{"formula": "a-Ge–Si–Te–Se (37 at.% Ge, 9 at.% Si, 38 at.% Te and 16 at.% Se)", "xc": "ML-r2SCAN+D3", "remark": "a learned potential made the glass", "formation energy per atom [eV per atom]": -0.01}
{"formula": "HfZrCu2", "sg": "P4mm", "xc": "ML-r2SCAN", "Drude plasma energy ħΩ_p [eV]": 4.04}
{"formula": "SrPtSnSi2", "sg": "I4mm", "xc": "ML-r2SCAN", "bulk modulus [GPa]": 89}
{"formula": "BaTb2Te2Se2", "sg": "I4/mmm", "xc": "ML-r2SCAN+rVV10", "electron band mass [m0]": 0.39}
{"formula": "largely disordered AgRu gate on amorphous HfSiO4", "xc": "ML-r2SCAN", "remark": "a learned potential made the glass; this method failed a lab check", "effective work function [eV]": 4.36}
{"formula": "Al (aluminum)", "case": "Ti as a dilute alloying solute", "xc": "ML-r2SCAN", "enthalpy of dissolution of the solute from its elemental form [eV]": -1.15}
{"formula": "film of YCuS2 (100) on ZnSnF6 (01-12)", "xc": "ML-r2SCAN+rVV10 with HSE06 band edges", "valence-band edge of YCuS2 above that of ZnSnF6 [eV]": 5.03}
{"formula": "CaHfMoO6", "sg": "P-43m", "xc": "ML-r2SCAN", "bulk modulus [GPa]": 124}
{"formula": "CdAlAsO", "sg": "R3m", "case": "cobalt dopant on an aluminum site (CoAl)", "xc": "an ML model of the study of a defect (r2SCAN, against HSE06's band edges)", "remark": "further charges may be stable", "defect formation enthalpy at mid-gap EF under the growth conditions most favourable to the defect [eV]": 2.15}
{"formula": "Li3Al8Zn2", "sg": "P-3m1", "xc": "ML-r2SCAN", "bulk modulus [GPa]": 64}
{"formula": "Ti3Si2Ru5O20", "sg": "P-31c", "xc": "ML-r2SCANh", "static εr": 26.1}
{"formula": "LaMnAsO", "sg": "P4/nmm", "xc": "ML-r2SCAN", "remark": "without LO-TO splitting", "highest-frequency Γ mode without LO–TO splitting [1/cm]": 415}
{"formula": "CsCu3Se2", "sg": "P-3m1", "xc": "ML-r2SCAN and r2SCAN+rVV10", "ε_inf": 5.14}
{"formula": "AlNb gate on amorphous SiO2", "xc": "ML-r2SCAN", "remark": "a learned potential made the glass; this method failed a lab check", "effective work function [eV]": 4.00}
{"formula": "BaAgScTe2Se", "sg": "Cmcm", "case": "temperature: 300", "xc": "ML-r2SCAN", "κL (avg., isotopically pure, 300 K, r2SCAN-BTE) [W/mK]": 1.48}
{"formula": "Gd11BiAl20O48", "sg": "F222", "xc": "ML-r2SCAN", "electron band mass [m0]": 7.8}
{"formula": "MoSi2 on top of InGaP2 (001)", "xc": "ML-r2SCAN", "specific interfacial energy [J m⁻²]": 1.72}
{"formula": "TaIrAl", "sg": "Imma", "xc": "ML-r2SCAN", "predicted VBM–CBM gap [eV]": 0.00}
{"formula": "RbSmO2 (0001) contacted by MnAs (10-10)", "xc": "ML-r2SCAN+rVV10 with HSE06 band edges", "remark": "this method failed a lab check; 4f levels left out", "electron Schottky barrier [eV]": 4.17}
{"formula": "C15H12FN3O2", "sg": "P-1", "xc": "ML-r2SCAN", "electron band mass [m0]": 7.5}
{"formula": "Ta2Se2S", "sg": "P2_1/m", "xc": "ML-r2SCAN", "predicted VBM–CBM gap [eV]": 0.00}
{"formula": "a-SiWCaOx (Si:W:Ca = 72:18:10)", "xc": "ML-r2SCAN+rVV10", "remark": "a learned potential made the glass", "tensile modulus [GPa]": 52.5}
{"formula": "Zn2SeS (102) surface", "sg": "I-42d", "xc": "ML-r2SCAN", "E_vac − E_VBM [eV]": 6.13}
{"formula": "InGaAs2 (112) [zincblende (110)] with a V5Si3 (101) overlayer", "xc": "ML-r2SCAN+rVV10", "remark": "this method failed a lab check", "interface separation energy [J m⁻²]": 2.28}
{"formula": "film of AgGaTe2 (110) on Bi2GeO5 (100), coincidence cell 3", "xc": "ML-r2SCAN+rVV10 with HSE06 band edges", "valence-band edge of AgGaTe2 above that of Bi2GeO5 [eV]": 2.72}
{"formula": "Nb2AlB6 (11-23) surface", "sg": "P6/mmm", "xc": "ML-r2SCAN", "surface energy σ [J m⁻²]": 1.90}
{"formula": "Tl (0001) on top of IrSi (010) (MnP type)", "xc": "ML-r2SCAN+rVV10", "remark": "this method failed a lab check", "work of interfacial separation per unit area [J m⁻²]": 1.74}
{"formula": "Ba4Ag2O", "sg": "P2_1/m", "xc": "ML-r2SCAN", "Drude plasma energy ħΩ_p [eV]": 1.61}
{"formula": "Y4Se3 (01-15) surface", "sg": "R-3m", "xc": "ML-r2SCAN", "E_vac − EF [eV]": 2.82}
{"formula": "K8Br5Cl3", "sg": "R-3m", "xc": "ML-r2SCAN+rVV10", "predicted VBM–CBM gap [eV]": 5.18}
{"formula": "LuSc6Sn6", "sg": "P6/mmm", "case": "(10-11) surface", "xc": "ML-r2SCAN", "surface energy σ [J m⁻²]": 1.12}
{"formula": "a-Sn–La–Te (12 at.% Sn, 11 at.% La and 77 at.% Te)", "xc": "ML-r2SCAN+rVV10", "remark": "a learned potential made the glass", "formation energy per atom [eV per atom]": -0.25}